Surrogate-model predictions

Within estimated HSE06, the F interstitial next to F substituting for O in β-Ga2O3 is found to have a binding energy in the neutral charge state of 3.97 eV.

Cl on N's site next to K on Si's site in sinoite (Si2N2O) was studied in estimated HSE06, where its neutral binding energy equals 7.05 eV.

Within ML-estimated HSE06, an extra Be atom between lattice sites and one Mn atom in an interstitial position on neighbouring sites in wurtzite GaN is found to have a pair binding energy for a Fermi level at the valence band's top of -2 eV.

An empty Te lattice site and Sc substituting for Cd side by side in zinc-blende CdTe was studied in estimated HSE06 (remark: shallow levels aren't counted), where its transition level above valence band (+3/+1) equals 0.72 eV.

A single Na atom replacing Hf and Sr substituting for Hf side by side in monoclinic HfO2 [P21/c] was studied in ML-estimated HSE06 (remark: shallow levels aren't counted), where its 0/-1 thermodynamic level (from VBM) equals 0.88 eV.

Within ML-predicted HSE06, F at a site normally held by O next to the O interstitial in cubic In2O3 (remark: shallow levels aren't counted) is found to have a E_C − ε(+2/+1) of 2.12 eV.

A Li interstitial paired with an extra, interstitial Si atom in 4H-SiC [P63mc] was studied in estimated HSE06, where its complex binding energy for total charge +2 equals 0.26 eV.

One O atom in place of a host Se atom with an empty Zn lattice site as its nearest neighbour in zinc-blende ZnSe was studied in ML-HSE06 (remark: shallow levels aren't counted), where its ε(-1/-2) referenced to the valence band edge equals 0.78 eV.

Interstitial carbon diffusion in Si [Fd-3m] (diamond-cubic, charge -2) was studied in ML-predicted HSE06, where its migration barrier equals 0.7 eV.

Within surrogate HSE06, a nearest-neighbor pair of a Cr interstitial and a vacant O site in HfZrO4 [Pc] (an ordered alloy) is found to have a binding energy (positive if they attract) (v_O(+2) + Cr_i(+1) → v_O–Cr_i(+3)) of 0.41 eV.

Within estimated r2SCAN, Co-site Sr with an adjacent Co vacancy in Co (hcp) is found to have a migration barrier of 1.55 eV.

Within estimated HSE06, N on O's site next to P on Al's site in α-Al2O3 (remark: shallow levels aren't counted) is found to have a transition level above valence band (+5/+3) of 0.42 eV.

Within ML-estimated HSE06, an interstitial N atom as a nearest neighbour of Cu on the Mg sublattice in B1 MgO (remark: shallow levels aren't counted) is found to have a transition level for +2/+1 relative to the VBM of 1.02 eV.

Within surrogate r2SCAN, gold migration by the interstitial mechanism in AlAs [F-43m] (zinc-blende, charge +1) is found to have a migration barrier of 0.43 eV.

The first-neighbour pair formed by P at a site normally held by N and Cl substituting for N in wurtzite AlN [P63mc] was studied in surrogate HSE06, where its fixed-charge binding energy (q = +2) equals 0.03 eV.

A complex of yttrium in place of one calcium atom and a carbon interstitial in fluorite CaF2 was studied in ML-estimated HSE06, where its binding energy (positive if they attract) (Y_Ca(0) + C_i(-1) → Y_Ca–C_i(-1)) equals 0.9 eV.

A complex of N on the C sublattice and interstitial Li at nearest-neighbour separation in diamond was studied in estimated HSE06 (remark: shallow levels aren't counted), where its thermodynamic +1/0 level above the valence band equals 2.31 eV.

Within estimated HSE06, the As_O substitutional defect and the F-on-O substitution on neighbouring sites in cuprite Cu2O is found to have a binding energy of the complex formed via As_O(+1) + F_O(+1) → As_O–F_O(+2) of -0.13 eV.

Substitutional lanthanum on the silicon sublattice beside aluminum in place of one silicon atom in β-Si3N4 [P63/m] was studied in ML-estimated HSE06, where its fixed-charge binding energy (q = 0) equals 0.77 eV.

W occupying one Zr site and the H interstitial side by side in baddeleyite (ZrO2) was studied in surrogate HSE06, where its complex binding energy for total charge -3 equals 0.11 eV.

Cu_i(+2) in ZnO (wurtzite) was studied in ML-predicted r2SCAN, where its migration enthalpy equals 0.53 eV.

The Sr-on-W substitution as a nearest neighbour of a single S vacancy in 2H-WS2 [P63/mmc] was studied in ML-predicted HSE06 (remark: shallow levels aren't counted), where its energy of the -1/-2 transition above the valence band top equals 1.05 eV.

Within ML-estimated HSE06, As on Ga's site next to Na on Ga's site in zinc-blende GaAs is found to have a complex binding energy, As_Ga(+2) + Na_Ga(-2) → As_Ga–Na_Ga(0) of 1.31 eV.

Within ML-predicted r2SCAN, migration of interstitial C in SiO2 [P3221] (α-quartz, charge -2) is found to have a migration enthalpy of 2.06 eV.